Estimates from a network trained on simulations (not first-principles results):

Calculations on hafnium titanium barium oxide glass (Ti/(Hf+Ti+Ba) = 0.37, Ba/(Hf+Ti+Ba) = 0.24) with ML-r²SCAN (remark: a learned potential made the glass) yield a static dielectric constant of 18.1. Calculations on the SiO2 (0 1 0) surface (Pbam, orthorhombic) with ML-r2SCAN+D4 yield an ionization energy of 8.65 eV. Calculations on AlAs0.0625P0.0625Sb0.875/In0.625Ga0.375As0.75Sb0.25 on InP(001) with ML-HSE06 + SOC (remark: this method failed a lab check) yield a valence band lineup (AlAs0.0625P0.0625Sb0.875 measured from In0.625Ga0.375As0.75Sb0.25) of -0.04 eV. With ML-HSE06+D3, we obtain for RbSbBr (Pnna) a formation energy per atom of -1.12 eV/atom. Calculations on In0.5625Al0.4375As0.875Sb0.125/In0.5625Al0.4375As on GaAs(001) with ML-HSE06 + SOC (remark: this method failed a lab check) yield a conduction band lineup (In0.5625Al0.4375As measured from In0.5625Al0.4375As0.875Sb0.125) of 0.04 eV. Calculations on Cs2Al2O(PO4)2 (P-1, triclinic) with ML-r²SCAN yield a K0 of 30.2 GPa. Calculations on Ti5N4 (Cmmm, orthorhombic) with ML-r²SCAN yield a formation energy per atom of -1.80 eV/atom. With ML-r2SCAN+rVV10, we obtain for GeC2O4 (C2/c, monoclinic) a modulus of rigidity (G) of 9.4 GPa.